ML-r²SCAN+rVV10 gives As7Mg4SnSr3Y (Pnma, #62) an E_f of -1.10 eV atom⁻¹.
ML-r²SCAN predicts that As9GdN18P8Ti15 (R-3m, #166) has an E_f of -1.14 eV atom⁻¹.
ML-r²SCAN predicts that Ni2OSrZn2 (I4/mmm, #139) has an E_f of -0.81 eV atom⁻¹.
ML-r²SCAN+rVV10 gives Cu2GeO7 (C2/c, #15) an E_f of -0.71 eV atom⁻¹.